ML-r²SCAN+rVV10 gives melt-quenched amorphous Ta$_{0.66}$Zr$_{0.2}$Ti$_{0.14}$O$_{x}$ (remark: a learned potential made the glass) a Young modulus of 101 GPa.
ML-r²SCAN+rVV10 gives amorphous B43C30N27 at 2.272 g/cm³ (remark: a learned potential made the glass) a Young modulus of 230 GPa.
ML-r²SCAN+rVV10 predicts that melt-quenched amorphous Ge–Sb–Se (16 at.% Ge, 50 at.% Sb and 34 at.% Se) (remark: a learned potential made the glass) has a Young modulus of 28.1 GPa.
ML-DFT (r2SCAN) gives a-Ni–Zn (69 at.% Ni and 31 at.% Zn) (remark: a learned potential made the glass; the modulus is about 15% above a fully relaxed glass's) a Young modulus of 110 GPa.
ML-r²SCAN+rVV10 predicts that amorphous Ti56Cu44 oxide (remark: a learned potential made the glass) has a Young modulus of 106 GPa.
ML-r²SCAN+rVV10 predicts that melt-quenched amorphous Al$_{0.54}$Ba$_{0.46}$O$_{x}$ (remark: a learned potential made the glass) has a Young modulus of 63 GPa.
ML-r²SCAN+rVV10 gives melt-quenched amorphous AlSiLuO$_{x}$ (Al:Si:Lu = 86:10:4) (remark: a learned potential made the glass) a Young modulus of 147 GPa.
ML-r²SCAN+rVV10 predicts that amorphous Ga40Si33Fe20In7 oxide (remark: a learned potential made the glass) has a Young modulus of 82 GPa.
ML-r²SCAN+rVV10 gives melt-quenched amorphous Ti-Zr-Al-O-N (cation ratio Ti:Zr:Al = 68:22:10, N/(N+O) = 0.47) (remark: a learned potential made the glass) a Young modulus of 158 GPa.
ML-r²SCAN+rVV10 gives amorphous Al42Si36Sc22 oxynitride with 92% N (remark: a learned potential made the glass) a Young modulus of 212 GPa.
ML-r²SCAN+rVV10 gives amorphous Hf53Ga17Te21S9 (remark: a learned potential made the glass) a Young modulus of 85 GPa.
ML-DFT (r2SCAN) predicts that amorphous Fe74Y14Si8B4 (remark: a learned potential made the glass; the modulus is about 15% above a fully relaxed glass's) has a Young modulus of 106 GPa.
ML-r²SCAN+rVV10 gives amorphous Fe77Pb23 oxynitride with 56% N (remark: a learned potential made the glass) a Young modulus of 73 GPa.
ML-DFT (r2SCAN) predicts that a-Ca–Zr (73 at.% Ca and 27 at.% Zr) (remark: a learned potential made the glass; the modulus is about 15% above a fully relaxed glass's) has a Young modulus of 21.2 GPa.
ML-DFT (r2SCAN) predicts that a-Ni–Ta–Co (58 at.% Ni, 21 at.% Ta and 21 at.% Co) (remark: a learned potential made the glass; the modulus is about 15% above a fully relaxed glass's) has a Young modulus of 151 GPa.
ML-r²SCAN+rVV10 gives melt-quenched amorphous Na–As–Se (28 at.% Na, 29 at.% As and 43 at.% Se) (remark: a learned potential made the glass) a Young modulus of 20.9 GPa.
ML-r²SCAN+rVV10 predicts that melt-quenched amorphous Al-Zr-Sc-O-N (cation ratio Al:Zr:Sc = 57:38:5, N/(N+O) = 0.1) (remark: a learned potential made the glass) has a Young modulus of 149 GPa.
ML-r²SCAN+rVV10 predicts that amorphous Ti60Fe40 oxide (remark: a learned potential made the glass) has a Young modulus of 114 GPa.
ML-r²SCAN+rVV10 gives melt-quenched amorphous Ag–Ge–Te–Se (17 at.% Ag, 34 at.% Ge, 42 at.% Te and 7 at.% Se) (remark: a learned potential made the glass) a Young modulus of 33.3 GPa.
ML-r²SCAN+rVV10 predicts that amorphous Zn43Sn34Ga23 oxide (remark: a learned potential made the glass) has a Young modulus of 114 GPa.
ML-r²SCAN+rVV10 predicts that melt-quenched amorphous silicon-carbon (65 at.% Si and 35 at.% C, 2.608 g/cc) (remark: a learned potential made the glass) has a Young modulus of 194 GPa.
ML-DFT (r2SCAN) gives a-Co–Fe–W–Ta (44 at.% Co, 36 at.% Fe, 11 at.% W and 9 at.% Ta) (remark: a learned potential made the glass; the modulus is about 15% above a fully relaxed glass's) a Young modulus of 168 GPa.
ML-r²SCAN+rVV10 gives amorphous As11Ge19Sb6Si64 (remark: a learned potential made the glass) a Young modulus of 85 GPa.
ML-r²SCAN+rVV10 gives melt-quenched amorphous Ti$_{0.35}$Zn$_{0.33}$Ga$_{0.32}$O$_{x}$ (remark: a learned potential made the glass) a Young modulus of 103 GPa.